In0.4375Ga0.5625As0.6875Sb0.3125/MgSe (substrate: CdSe(001)) by ML-HSE06+SOC (remark: this method failed a lab check) -> conduction band lineup (MgSe measured from In0.4375Ga0.5625As0.6875Sb0.3125) 1.0 eV
GaAsSb (Sb fraction 0.0625)/Al0.4375Ga0.5625As0.25Sb0.75 (substrate: In0.425Ga0.575As(001)) by ML-HSE06+SOC (remark: this method failed a lab check) -> conduction band lineup (Al0.4375Ga0.5625As0.25Sb0.75 measured from GaAs0.9375Sb0.0625) 0.7 eV
GaAsP (P fraction 0.125)/Al0.125Ga0.875As0.25P0.75 (substrate: GaAs(001)) by ML-HSE06+SOC (remark: this method failed a lab check) -> conduction band lineup (Al0.125Ga0.875As0.25P0.75 measured from GaAs0.875P0.125) 0.1 eV
InGaSb (In fraction 0.125)/InAlP (In fraction 0.5) (substrate: AlAs(110)) by ML-HSE06+SOC (remark: this method failed a lab check) -> conduction band lineup (In0.5Al0.5P measured from In0.125Ga0.875Sb) 0.3 eV
In0.625Al0.3125Ga0.0625As/GaP (substrate: GaSb(001)) by ML-HSE06+SOC (remark: this method failed a lab check) -> conduction band lineup (GaP measured from In0.625Al0.3125Ga0.0625As) 0.0 eV
GaPSb (Sb fraction 0.5)/AlAsP (P fraction 0.375) (substrate: Al0.6875Ga0.3125As(001)) by ML-HSE06+SOC (remark: this method failed a lab check) -> conduction band lineup (AlAs0.625P0.375 measured from GaP0.5Sb0.5) -0.5 eV
In0.6875Ga0.3125As/GaP0.125Sb0.875 on InP(001) by ML-HSE06+SOC (remark: this method failed a lab check) -> conduction band lineup (GaP0.125Sb0.875 measured from In0.6875Ga0.3125As) 0.9 eV
AlAs0.1875P0.3125Sb0.5/AlAs (substrate: In0.625Al0.375As(001)) by ML-HSE06+SOC (remark: this method failed a lab check) -> conduction band lineup (AlAs measured from AlAs0.1875P0.3125Sb0.5) -0.1 eV
InAlP (In fraction 0.875)/GaAs (substrate: In0.5Al0.5As(001)) by ML-HSE06+SOC (remark: this method failed a lab check) -> conduction band lineup (GaAs measured from In0.875Al0.125P) -0.2 eV
InAsP (P fraction 0.8125)/InGaP (In fraction 0.25) (substrate: InP(001)) by ML-HSE06+SOC (remark: this method failed a lab check) -> conduction band lineup (In0.25Ga0.75P measured from InAs0.1875P0.8125) 0.3 eV
Al0.625Ga0.375As0.8125P0.1875/ZnSTe (Te fraction 0.5625) (substrate: InP(110)) by ML-HSE06+SOC (remark: this method failed a lab check) -> conduction band lineup (ZnS0.4375Te0.5625 measured from Al0.625Ga0.375As0.8125P0.1875) 0.1 eV
Zn0.125Cd0.125Mg0.75S0.75Se0.25/Si0.03125Ge0.96875 on Si0.25Ge0.75(001) by ML-HSE06+SOC (remark: this method failed a lab check) -> conduction band lineup (Si0.03125Ge0.96875 measured from Zn0.125Cd0.125Mg0.75S0.75Se0.25) -0.1 eV
Si0.78125Ge0.15625Sn0.0625/In0.1875Ga0.8125As0.75P0.25 (substrate: Si0.25Ge0.65625Sn0.09375(110)) by ML-HSE06+SOC (remark: this method failed a lab check) -> conduction band lineup (In0.1875Ga0.8125As0.75P0.25 measured from Si0.78125Ge0.15625Sn0.0625) 0.2 eV
In0.125Ga0.875As0.8125Sb0.1875/Cd0.0625Mg0.9375S0.8125Te0.1875 (substrate: AlP(001)) by ML-HSE06+SOC (remark: this method failed a lab check) -> conduction band lineup (Cd0.0625Mg0.9375S0.8125Te0.1875 measured from In0.125Ga0.875As0.8125Sb0.1875) 0.2 eV
Si/In0.3125Al0.6875As0.25P0.75 on Si(001) by ML-HSE06+SOC (remark: this method failed a lab check) -> conduction band lineup (In0.3125Al0.6875As0.25P0.75 measured from Si) 0.2 eV
In0.1875Ga0.8125As0.3125P0.6875/AlGaP (Al fraction 0.125) (substrate: GaAs(001)) by ML-HSE06+SOC (remark: this method failed a lab check) -> conduction band lineup (Al0.125Ga0.875P measured from In0.1875Ga0.8125As0.3125P0.6875) -0.2 eV
AlAsSb (Sb fraction 0.5)/CdS (substrate: AlAs(110)) by ML-HSE06+SOC (remark: this method failed a lab check) -> conduction band lineup (CdS measured from AlAs0.5Sb0.5) -0.6 eV
In0.125Ga0.875As0.1875Sb0.8125/In0.75Al0.0625Ga0.1875As (substrate: Zn0.4375Cd0.5625Se(001)) by ML-HSE06+SOC (remark: this method failed a lab check) -> conduction band lineup (In0.75Al0.0625Ga0.1875As measured from In0.125Ga0.875As0.1875Sb0.8125) -0.7 eV
HgCdS (Hg fraction 0.375)/GaAsSb (Sb fraction 0.375) (substrate: Zn0.25Cd0.75Se(001)) by ML-HSE06+SOC (remark: this method failed a lab check) -> conduction band lineup (GaAs0.625Sb0.375 measured from Hg0.375Cd0.625S) 0.5 eV
ZnCdSe (Zn fraction 0.6875)/Zn0.5625Mg0.4375S0.125Se0.6875Te0.1875 (substrate: Zn0.75Cd0.25Se(001)) by ML-HSE06+SOC (remark: this method failed a lab check) -> conduction band lineup (Zn0.5625Mg0.4375S0.125Se0.6875Te0.1875 measured from Zn0.6875Cd0.3125Se) 0.5 eV
GaAsSb (Sb fraction 0.5)/InAs0.4375P0.375Sb0.1875 (substrate: InP(001)) by ML-HSE06+SOC (remark: this method failed a lab check) -> conduction band lineup (InAs0.4375P0.375Sb0.1875 measured from GaAs0.5Sb0.5) -0.4 eV
Al0.1875Ga0.8125As0.75P0.25/Al0.125Ga0.875As0.5625Sb0.4375 on InP(001) by ML-HSE06+SOC (remark: this method failed a lab check) -> conduction band lineup (Al0.125Ga0.875As0.5625Sb0.4375 measured from Al0.1875Ga0.8125As0.75P0.25) 0.1 eV
ZnSTe (Te fraction 0.625)/CdSSe (Se fraction 0.4375) (substrate: GaAs0.1875Sb0.8125(001)) by ML-HSE06+SOC (remark: this method failed a lab check) -> conduction band lineup (CdS0.5625Se0.4375 measured from ZnS0.375Te0.625) -0.9 eV
AlAsP (P fraction 0.6875)/GaAs (substrate: GaAs(001)) by ML-HSE06+SOC (remark: this method failed a lab check) -> conduction band lineup (GaAs measured from AlAs0.3125P0.6875) 0.2 eV